Surrogate-model predictions

Task: estimate the surrogate r²SCAN+rVV10 result for the cubic Co2MnSi (111)/tetragonal NbRu (110) interface.
Answer: work of separation 4.73 J/m²

Task: estimate the surrogate r²SCAN+rVV10 result for the face-centered cubic Al (111)/orthorhombic Ge2ON2 (110) interface (remark: this method failed a lab check: work of separation).
Answer: work of separation 2.09 J/m²